Estimated by a model fitted to DFT

surrogate r²SCAN+rVV10 run on MnIr (101) [P4/mmm]/SnSe (100) [Pnma] junction (remark: this method failed a lab check: work of separation) finished: work of separation = 1.58 J/m²